# Neural-network predictions (not first-principles results)

crystal	space group	case	method	remark	result
P3SSc6Se2	C2/m	-	ML-DFT (r2SCAN)	-	Drude plasma frequency 4.1 eV
GaO4Ta	Pnc2	-	ML-DFT (r2SCAN)	-	effective mass of holes 3.0 m_0
Ni4Pt3Sr	C2/m	-	ML-DFT (r2SCAN)	-	Drude plasma frequency 3.6 eV
Pb(001)/TaN(10−11) (ε-TaN structure)	-	-	ML-r²SCAN+rVV10	this method failed a lab check	ideal work of separation (W_sep) 1.4 J/m2
crystalline Pt3Tc on a-ZrO2	-	-	ML-DFT (r2SCAN)	a learned potential made the glass	unrelaxed work of adhesion 1.9 J/m2
Cu3Au(111) on Ni2B(112) (CuAl2 structure)	-	-	ML-r²SCAN+rVV10	this method failed a lab check	ideal work of separation (W_sep) 3.3 J/m2
Al4AsSb3	P-43m	-	ML-r²SCAN+rVV10	-	average linear thermal expansion coefficient at 300 K 5 ×10⁻⁶ K⁻¹
BeN6O14	Fdd2	(110)-oriented surface	ML-r²SCAN+rVV10	-	valence band maximum below the vacuum level 7.9 eV
MgIn2	Ccce	(010) surface	ML-DFT (r2SCAN)	-	workfunction 4.0 eV
amorphous Lu65P18Cu17 oxide	-	-	ML-r²SCAN+rVV10	a learned potential made the glass	mass density 7.6 g/cc
ILiO4	I4_1/a	-	ML-DFT (r2SCAN)	-	effective mass of holes 8 m_0
InAlP2(001) covered by RuO2	-	-	ML-DFT (r2SCAN)	-	interface energy per unit area -3.7 J/m2
a-As16Se28Si15Te41	-	-	ML-r²SCAN+D3	a learned potential made the glass	predicted energy gap excluding band tails 1.3 eV
Si0.78125Ge0.125Sn0.09375/Si1−xGex (x = 0.75), strained to Si0.625Ge0.375 (001)	-	-	ML-HSE06 with spin–orbit coupling	this method failed a lab check	valence-band edge of Si0.78125Ge0.125Sn0.09375 above that of Si0.25Ge0.75 -0.3 eV
AuS2TeY4	P2/m	-	ML-r²SCAN+D4	-	shear modulus 38 GPa
C2GaPd3	P6_3/mmc	-	ML-DFT (PBEsol)	-	shear modulus 55 GPa